Predictions of a model fitted to DFT for real and hypothetical materials:

Crystal	Space group	System	Functional	Remark	Result
Sr11Al14O32	C2	-	ML-r2SCAN meta-GGA	-	static dielectric constant κ 8
FeNiSi2	P2_1	-	ML-r2SCAN meta-GGA	-	plasma frequency ωp 1.2 eV
amorphous arsenic-tellurium-selenium (8 at.% As, 25 at.% Te and 67 at.% Se)	-	-	ML-r2SCAN with HSE06's shift	a learned potential made the glass; this method failed a lab check	predicted Eg (Tauc) 1.0 eV
Na6O(PO4)Br	F-43m	-	ML-r2SCAN meta-GGA	-	predicted E_gap 3.0 eV
CoPd3	Pm-3m	(1 0 0)-oriented surface	ML-RPBE	-	E_ads(S) from RPBE -1.6 eV
amorphous Si59Hf41 oxide	-	-	ML-r2SCAN with HSE06's shift	a learned potential made the glass; this method failed a lab check	predicted Eg (Tauc) 6.1 eV
Li6Mn9O20	P-1	-	ML-r2SCAN+U	-	bulk elastic modulus 109 GPa
Ni2Au9MgTe2	P4/mmm	-	ML-r2SCAN meta-GGA	-	bulk elastic modulus 102 GPa
Hf3TiO8	P2	Nb on Hf's site	ML-HSE06 hybrid DFT	further charges may be stable	acceptor ionization energy (0/−1) 4.2 eV
CoAl(110) on SrMoO4(112) (scheelite structure)	-	-	ML-r2SCAN+rVV10 with HSE06 band edges	-	Ec − EF at the interface 0.9 eV
LiCdAsS4	I-4	-	ML-r2SCAN+rVV10	-	bulk elastic modulus 29 GPa
MgGa2TeSeS2	C2/c	Br on S's site	ML-DD-RSH-CAM	further charges may be stable	acceptor ionization energy (0/−1) 2.4 eV